Output of a DFT surrogate for materials that may not exist.

[ML-r2SCAN+U] Cr2LaO8Tl (#12): average electron effective mass = 2.20 m₀
[ML-r2SCAN+rVV10] O5SiSn3 (#13): average electron effective mass = 0.71 m₀
[ML-DFT (r2SCAN)] BaIr6O30PtRa9 (#15): average electron effective mass = 10.2 m₀
[ML-r2SCAN+rVV10] Bi2CoIrSe2 (P21): average electron effective mass = 1.23 m₀
[ML-r2SCAN+rVV10] RbAgOsF6 (P1): average electron effective mass = 29 m₀
[ML-DFT (r2SCAN)] Y4Zn3O9 (Pnma): average electron effective mass = 0.48 m₀
[ML-DFT (r2SCAN)] B3O6Sn (#3): average electron effective mass = 2.9 m₀
[ML-r2SCAN+U] ErFe12Cu3W4O30 (P21): average electron effective mass = 9.7 m₀
[ML-r2SCAN+rVV10] BeHPO4·H2O (P1): average electron effective mass = 0.54 m₀
[ML-r2SCAN+U] CoFe2O13Ta4 (#136): average electron effective mass = 3.0 m₀
[ML-DFT (r2SCAN)] O6RbScSe2 (#62): average electron effective mass = 3.0 m₀
[ML-DFT (r2SCAN)] Fr2O7Te2 (#12): average electron effective mass = 0.55 m₀
[ML-r2SCAN+U] KMnO9P3 (#188): average electron effective mass = 0.56 m₀
[ML-r2SCAN+rVV10] C5H7BrO2Pd (#2): average electron effective mass = 5.8 m₀
[ML-r2SCAN+U] Ba2Bi2O13Si4 (#4): average electron effective mass = 1.72 m₀
[ML-r2SCAN+U] LiFeV2O7 (Cc): average electron effective mass = 8.6 m₀